Surrogate-model predictions

Crystal & System & Functional & Binding energy at E_F = the valence band's top [eV] \\
\hline
4H-SiC & Sn replacing a Si atom beside Ge at a Si site & ML-predicted HSE06 & -0.08 \\